A fitted model's guesses for real and hypothetical materials

At the ML model of the study of adsorption in HSE06 (starting from r2SCAN's structures) level, an ORhCu$_2$(001) slab [P2$_1$/m, No. 11] shows a ΔE_H* (HSE06) of -0.63 eV. According to ML-r2SCAN, a-Y$_{0.45}$Sr$_{0.42}$Si$_{0.13}$O$_{1.35}$ (remark: a learned potential made the glass) has an E$_{form}$ of -3.33 eV per atom. According to ML-r2SCAN, quasi-harmonic to first order, SrCuPt2O6 [Cmmm] has a mean linear thermal expansion coefficient at room temperature from r2SCAN of 5.6 10⁻⁶/K. At the ML-r2SCAN+rVV10 level, C$_{11}$H$_9$Cl$_2$N$_3$O$_5$ [Cmcm, No. 63] shows an electron band mass of 6.6 m_e.